Q: What does an ML model of a dielectric-dependent hybrid + spin-orbit coupling give for a NaNb0.75Ta0.25O3/KNb0.75Ta0.25O3 heterostructure, coherently strained to (001)-oriented NdGaO3 (remark: this method failed a lab check)?
A: The valence band offset (first layer relative to the second layer) is -0.11 eV.

Q: What does an ML model of a dielectric-dependent hybrid + spin-orbit coupling give for a SrTiO3/LaSc0.5Al0.5O3 heterostructure, coherently strained to (001)-oriented NaTa0.25Nb0.75O3 (remark: this method failed a lab check)?
A: The valence band offset (first layer relative to the second layer) is 0.30 eV.

Q: What does an ML model of a dielectric-dependent hybrid + spin-orbit coupling give for an Ag0.5K0.5TaO3/BiGaO3 heterostructure, coherently strained to (001)-oriented GdScO3 (remark: this method failed a lab check)?
A: The valence band offset (first layer relative to the second layer) is -0.66 eV.

Task: estimate the ML model of a dielectric-dependent hybrid + spin-orbit coupling result for a β-Ga1.75In0.25O3/β-In0.5Al1.5O3 heterostructure, coherently strained to (001)-oriented β-Ga2O3 (remark: this method failed a lab check).
Answer: valence band offset (first layer relative to the second layer) 0.28 eV